Crystal & Symmetry & Method & Result \\
\hline
NaSnSbSe3 & P21/c & ML-r2SCAN+rVV10 & predicted smallest same-k valence-to-conduction gap with SOC 0.8 eV \\
Fe₄B & Pm, no. 6 & ML-DFT (r2SCAN) & volume 10 Å^3/atom \\
Ti₁₂Nb₂Fe₃Ge₃ & P6₃/m, no. 176 & ML-DFT (r2SCAN) & energy gain of the FM state over the most stable alternative spin configuration -5 meV per magnetic atom \\
LaRhHg₂ & I4/mmm, no. 139 & ML-DFT (r2SCAN) & σ_abs/V for a small spherical nanoparticle in water at λ = 700–1350 nm 6.1 μm²/μm³ \\
Ca₂AuP₂ & C2/m, no. 12 & ML-DFT (r2SCAN) & solar energy absorption of an opaque layer 63 % \\
La₂AgC₂ & C2/c, no. 15 & ML-DFT (r2SCAN) & A^U 2.7 \\
Hf₇Nb₂La₉ & P2/m, no. 10 & ML-DFT (r2SCAN) & E-modulus 65 GPa \\
CdSb₂Se₄ & C2/m, no. 12 & ML-r2SCAN+rVV10 & predicted energy gap including spin-orbit interaction 0.8 eV \\
Y₄TaIr & C2/c, no. 15 & ML-DFT (r2SCAN) & imaginary part of the interband dielectric function at 0.5 eV 64 \\
InMgSeN & P3m1, no. 156 & ML-r2SCAN+rVV10 & effective hole mass parallel to the ab plane 0.8 m0 \\
Rb₈BaMn₂Cd₂I₁₉ & P2/c, no. 13 & ML-r2SCAN+U+rVV10 shifted to the HSE06 gap & photon energy hν at the 1 per micron onset of direct absorption 1.6 eV \\
Ca₃In₂N₄ & C2/c, no. 15 & ML-r2SCAN + SOC & k-linear spin-splitting coefficient of the valence band 0.000 eV Å \\